junction between AlAs₀.₃₇₅P₀.₆₂₅ and GaAs₀.₁₂₅P₀.₈₇₅, strained to AlAs (001)
functional: ML-HSE06+SOC
remark: this method failed a lab check
electron barrier from the first layer into the second: 0.24 eV

junction between In₀.₇₅Al₀.₂₅P and Al₀.₆₈₇₅Ga₀.₃₁₂₅As, strained to In₀.₇₅Al₀.₂₅As (001)
functional: ML-HSE06+SOC
remark: this method failed a lab check
electron barrier from the first layer into the second: 0.09 eV

junction between Zn₀.₈₁₂₅Mg₀.₁₈₇₅S₀.₀₆₂₅Se₀.₉₃₇₅ and AlAs₀.₈₇₅Sb₀.₁₂₅, strained to Si₀.₇₅Ge₀.₂₅ (001)
functional: ML-HSE06+SOC
remark: this method failed a lab check
electron barrier from the first layer into the second: -0.01 eV

junction between In₀.₁₂₅Ga₀.₈₇₅As₀.₂₅Sb₀.₇₅ and In₀.₄₃₇₅Al₀.₅₆₂₅P₀.₁₈₇₅Sb₀.₈₁₂₅, strained to InAs (001)
functional: ML-HSE06+SOC
remark: this method failed a lab check
electron barrier from the first layer into the second: 0.65 eV

InAs0.625P0.375/GaAs on GaAs(001)
functional: ML-HSE06+SOC
remark: this method failed a lab check
electron barrier from the first layer into the second: 0.42 eV

junction between GaAs and In₀.₃₁₂₅Al₀.₆₈₇₅As₀.₉₃₇₅Sb₀.₀₆₂₅, strained to InP (001)
functional: ML-HSE06+SOC
remark: this method failed a lab check
electron barrier from the first layer into the second: 0.51 eV

junction between GaAs₀.₅₆₂₅Sb₀.₄₃₇₅ and In₀.₅₆₂₅Al₀.₄₃₇₅As, strained to GaP (001)
functional: ML-HSE06+SOC
remark: this method failed a lab check
electron barrier from the first layer into the second: -0.20 eV

junction between In₀.₃₇₅Ga₀.₆₂₅As and In₀.₈₁₂₅Al₀.₁₂₅Ga₀.₀₆₂₅As₀.₀₆₂₅P₀.₉₃₇₅, strained to In₀.₉₁₂₅Al₀.₀₈₇₅As (001)
functional: ML-HSE06+SOC
remark: this method failed a lab check
electron barrier from the first layer into the second: 0.50 eV

junction between Hg₀.₁₂₅Zn₀.₅Mg₀.₃₇₅S₀.₃₇₅Se₀.₆₂₅ and Al₀.₆₈₇₅Ga₀.₃₁₂₅As₀.₅₆₂₅P₀.₄₃₇₅, strained to GaAs₀.₁₂₅P₀.₈₇₅ (110)
functional: ML-HSE06+SOC
remark: this method failed a lab check
electron barrier from the first layer into the second: 0.10 eV

Si0.875Sn0.125/Si0.28125Ge0.71875 on Si0.75Ge0.25(001)
functional: ML-HSE06+SOC
remark: this method failed a lab check
electron barrier from the first layer into the second: 0.28 eV

junction between InP and GaAs₀.₁₂₅Sb₀.₈₇₅, strained to In₀.₈₇₅Al₀.₁₂₅As (001)
functional: ML-HSE06+SOC
remark: this method failed a lab check
electron barrier from the first layer into the second: 0.34 eV

In0.5625Al0.4375P/In0.4375Ga0.5625Sb on GaAs(001)
functional: ML-HSE06+SOC
remark: this method failed a lab check
electron barrier from the first layer into the second: -0.28 eV